amorphous Si36Al31Sb23B10 oxide by ML-r²SCAN (remark: a learned potential made the glass) -> ε_s 6.75
69.9TeO₂–20.8SiO₂–9.3La₂O₃ glass (mol%) by ML-r²SCAN (remark: a learned potential made the glass) -> ε_s 16.6
amorphous Te63Si29Ge8 oxide by ML-r²SCAN (remark: a learned potential made the glass) -> ε_s 13.5
amorphous Sb44Nb40Al16 oxide by ML-r²SCAN (remark: a learned potential made the glass) -> ε_s 16.5
amorphous La87Si13 oxynitride with 22% N by ML-r²SCAN (remark: a learned potential made the glass) -> ε_s 26.3
Bi₀.₆₇Ta₀.₃₃O₁.₄₉₅N₀.₂₂₃ glass by ML-r²SCAN (remark: a learned potential made the glass) -> ε_s 27.7
72.6Al₂O₃–23ZrO₂–4.4La₂O₃ glass (mol%) by ML-r²SCAN (remark: a learned potential made the glass) -> ε_s 11.3
37.7La₂O₃–42HfO₂–7.2In₂O₃–13ZrO₂ glass (mol%) by ML-r²SCAN (remark: a learned potential made the glass) -> ε_s 22.8
Ge₄₃Si₃₁Te₂₆ glass by ML-r²SCAN (remark: a learned potential made the glass) -> ε_s 19.5
amorphous Si71Al25Co4 oxynitride with 38% N by ML-r²SCAN (remark: a learned potential made the glass) -> ε_s 6.92
27.3Y₂O₃–24.2Al₂O₃–43.8SiO₂–4.7La₂O₃ glass (mol%) by ML-r²SCAN (remark: a learned potential made the glass) -> ε_s 11.4
33.6Al₂O₃–27.7ZrO₂–26.3HfO₂–12.4Ta₂O₅ glass (mol%) by ML-r²SCAN (remark: a learned potential made the glass) -> ε_s 15.1
B₀.₆₇Al₀.₃₃O₀.₃₄₆N₀.₇₇ glass by ML-r²SCAN (remark: a learned potential made the glass) -> ε_s 7.17
Bi₀.₆₅Mg₀.₃₅O₁.₀₄₈N₀.₁₈₅ glass by ML-r²SCAN (remark: a learned potential made the glass) -> ε_s 20.9
76.5SiO₂–23.5Nb₂O₅ glass (mol%) by ML-r²SCAN (remark: a learned potential made the glass) -> ε_s 7.50
Zr₀.₇₂Si₀.₂₈O₁.₀₈₅N₀.₆₁ glass by ML-r²SCAN (remark: a learned potential made the glass) -> ε_s 21.1
47In₂O₃–23.9Ga₂O₃–29.1HfO₂ glass (mol%) by ML-r²SCAN (remark: a learned potential made the glass) -> ε_s 15.7
94.7SnO₂–5.3Lu₂O₃ glass (mol%) by ML-r²SCAN (remark: a learned potential made the glass) -> ε_s 14.7
Ge₀.₅₆Hf₀.₄₄O₁.₁₅N₀.₅₆₇ glass by ML-r²SCAN (remark: a learned potential made the glass) -> ε_s 14.7
Ca₀.₅₈B₀.₄₂O₀.₈₃₆N₀.₂₅ glass by ML-r²SCAN (remark: a learned potential made the glass) -> ε_s 11.1
amorphous Si64B20Ba9S7 oxide by ML-r²SCAN (remark: a learned potential made the glass) -> ε_s 4.90
amorphous Si59Sc24Zr10Hf7 oxynitride with 25% N by ML-r²SCAN (remark: a learned potential made the glass) -> ε_s 10.7
55.5B₂O₃–31.9SiO₂–12.6Y₂O₃ glass (mol%) by ML-r²SCAN (remark: a learned potential made the glass) -> ε_s 5.77
amorphous Si72Ti14Al14 oxide by ML-r²SCAN (remark: a learned potential made the glass) -> ε_s 5.03